* SnBaMnCoO₆ (R3): ML-r2SCAN meta-GGA B_0 154 GPa
* Sr4As2S (Fd-3m): ML-r2SCAN+rVV10 B_0 34.7 GPa
* Sn₃FeSe (Pm3̄m): ML-r2SCAN+rVV10 B_0 72 GPa
* ZnScSr₃ (P2₁/m): ML-DFT (PBEsol) B_0 19.6 GPa
* Cu₆Ba₂P₃ (P6̄2m): ML-r2SCAN meta-GGA B_0 71 GPa
* Cd₆Mg₃Sr₂ (P6̄2m): ML-r2SCAN meta-GGA B_0 37.0 GPa
* Hf14Fe7Co13B (P-4m2): ML-r2SCAN meta-GGA B_0 166 GPa
* MgGaPd₂ (P1̄): ML-r2SCAN+rVV10 B_0 133 GPa
* Fe₃Zr₇B₈ (P6/mmm): ML-r2SCAN meta-GGA B_0 172 GPa
* MgLa₄ (I4/m): ML-r2SCAN meta-GGA B_0 27.1 GPa
* Sr2Hf3TiMn2N8 (I-4m2): ML-r2SCAN meta-GGA B_0 160 GPa
* Sc3VO7 (C2221): ML-r2SCAN meta-GGA B_0 182 GPa
* NbTi₂FeO₈ (Amm2): ML-r2SCAN+U B_0 214 GPa
* BaAgZnIn2 (Imm2): ML-r2SCAN meta-GGA B_0 46.9 GPa
* Ta₂ErSi₂ (I4/mmm): ML-r2SCAN meta-GGA B_0 155 GPa
* Ba₃Sn₃As₇Pd₃Ru₆ (Cmcm): ML-r2SCAN+rVV10 B_0 106 GPa